Machine-learning estimates, not calculations

formula & theory & interfacial work of separation [J/m2] \\
\hline
film of BiCuS$_2$(001) (Pnma) on HgF$_2$(100) (Fm$\bar{3}$m) & estimated r2SCAN+rVV10 & 0.77 \\